Machine-learning estimates, not calculations

According to ML-r2SCAN+rVV10, Fm-3m YH2(111) on P42/mnm ZnF2(100) (remark: this method failed a lab check: work of separation) has an ideal work of separation of 1.35 J/m^2.

According to ML-r2SCAN+rVV10, a Cu(110) (Fm-3m)/SrZrN2(10-14) (R-3m) junction (remark: this method failed a lab check: work of separation) has an ideal work of separation of 1.99 J/m^2.

According to ML-r2SCAN+rVV10, a LaZn(110) (Pm-3m)/RbLuO2(10-14) (R-3m) junction (remark: this method failed a lab check: work of separation) has an ideal work of separation of 0.87 J/m^2.

According to ML-r2SCAN+rVV10, P63/mmc Mg(10-10) on Pm-3m YAg(110) has an ideal work of separation of 1.96 J/m^2.

According to ML-r2SCAN+rVV10, Pbcn W2C(010) on Fm-3m Li2S(111) (remark: this method failed a lab check: work of separation) has an ideal work of separation of 1.6 J/m^2.

At the ML-r2SCAN+rVV10 level, an YSb(100) (Fm-3m)/CdSe(110) (F-43m) junction (remark: this method failed a lab check: work of separation) shows an ideal work of separation of 0.49 J/m^2.

According to ML-r2SCAN+rVV10, Fm-3m Ca(111) on P63/mmc Ru(10-10) has an ideal work of separation of 2.93 J/m^2.

According to ML-r2SCAN+rVV10, a LaGa2(0001) (P6/mmm)/B13C2(0001) (R-3m) junction has an ideal work of separation of 3.07 J/m^2.

At the ML-r2SCAN+rVV10 level, P-6m2 WC(10-11) on P63/mmc Pm(0001) shows an ideal work of separation of 3.29 J/m^2.

At the ML-r2SCAN+rVV10 level, a Ni3Sn4(20-1) (C2/m)/HfS2(0001) (P-3m1) junction (remark: this method failed a lab check: work of separation) shows an ideal work of separation of 0.54 J/m^2.

At the ML-r2SCAN+rVV10 level, a NbN(10-10) (P-6m2)/Ir2P(110) (Fm-3m) junction shows an ideal work of separation of 2.2 J/m^2.

At the ML-r2SCAN+rVV10 level, a SnF3(110) (Fm-3m)/CrSi2(10-10) (P6_222) junction shows an ideal work of separation of 2.22 J/m^2.

At the ML-r2SCAN+rVV10 level, P63/mmc Ta2GaC(0001) on Im-3m Cr(110) shows an ideal work of separation of 4.83 J/m^2.

At the ML-r2SCAN+rVV10 level, a Ti(10-11) (P6_3/mmc)/LaNi2(111) (Fd-3m) junction shows an ideal work of separation of 2.95 J/m^2.

According to ML-r2SCAN+rVV10, a ZrW2(111) (Fd-3m)/NbTe2(20-1) (C2/m) junction has an ideal work of separation of 2.43 J/m^2.

At the ML-r2SCAN+rVV10 level, a C(0001) (P6_3/mmc)/InTe(111) (Fm-3m) junction shows an ideal work of separation of 0.3 J/m^2.